ML estimates (not simulated directly).

With ML-r²SCAN on a learned potential's paths, we obtain for Sr migration by the vacancy mechanism in Sr2CoNbO6 [Fm-3m] (charge: 2, path: the easiest) a barrier height for migration of 4.13 eV. Calculations on migration of the Ag interstitial in Ag2TaNbO6 [R3] (ion charge: 1, path: the easiest) with ML-HSE06 on a learned potential's paths yield a barrier height for migration of 0.28 eV. Calculations on Cd vacancy migration in CdTe [F-43m] (ion charge: 2, path: the easiest) with ML-HSE06 on a learned potential's paths yield a barrier height for migration of 0.96 eV. With ML-HSE06 on a learned potential's paths, we obtain for Li migration by the vacancy mechanism in Li2ZnGeS4 [Pc] (charge: 2, path: the easiest) a barrier height for migration of 0.65 eV. Calculations on Pd migration by the vacancy mechanism in Pd3Sb2S8 [P-3m1] (charge: 2, path: the easiest) with ML-HSE06 on a learned potential's paths yield a barrier height for migration of 1.42 eV. With ML-r²SCAN on a learned potential's paths, we obtain for Sr vacancy migration in Sr4EuO(BO3)3 [Cm] (ion charge: 2, path: the easiest) a barrier height for migration of 0.87 eV. With ML-r²SCAN+rVV10 on a learned potential's paths, we obtain for Te vacancy migration in CaTe [Fm-3m] (ion charge: -2, path: the easiest) a barrier height for migration of 2.02 eV. With ML-r²SCAN on a learned potential's paths, we obtain for vanadium vacancy migration in LaVF5 [C2/c] (ion charge: 2, path: the easiest) a barrier height for migration of 1.60 eV. Calculations on Mg migration by the vacancy mechanism in MgBaSe2 [P-4m2] (charge: 2, path: the easiest) with ML-r²SCAN+rVV10 on a learned potential's paths yield a barrier height for migration of 1.01 eV. With ML-r²SCAN on a learned potential's paths, we obtain for Cu vacancy migration in CuInS2 [I-42d] (path: the easiest) a barrier height for migration of 1.17 eV. With ML-r²SCAN on a learned potential's paths, we obtain for migration of the Se interstitial in Cu5GaSe [P4/mmm] (path: the easiest) a barrier height for migration of 0.61 eV. Calculations on migration of the O interstitial in Th3(BO3)4 [I-43d] (ion charge: 2, path: the easiest) with ML-r²SCAN on a learned potential's paths yield a barrier height for migration of 1.10 eV. With ML-r²SCAN+rVV10 on a learned potential's paths, we obtain for migration of the O interstitial in Ba3SnO [Pm-3m] (path: the easiest) a barrier height for migration of 0.57 eV. With ML-r²SCAN on a learned potential's paths, we obtain for B vacancy migration in GaB [Pnma] (path: the easiest) a barrier height for migration of 1.33 eV. Calculations on Ca vacancy migration in CaFe2Sb2 [I4/mmm] (path: the easiest) with ML-r²SCAN on a learned potential's paths yield a barrier height for migration of 1.58 eV. Calculations on migration of the Se interstitial in VSe2 [Cmce] (path: the easiest) with ML-r²SCAN on a learned potential's paths yield a barrier height for migration of 0.29 eV.